Crystal	Space group	Method	Estimated energy gap [eV]
Ca$_{31}$BAsSe$_{31}$	R3m	ML-HSEsol	2.29
Ca2V5P2Ru4N8	P1	ML-HSE06	0.00
AgZrCrTe$_{4}$	P-3m1	ML-HSE06	0.19
Sr$_{20}$La$_{7}$O$_{26}$	Fm-3m	ML-HSE06	0.00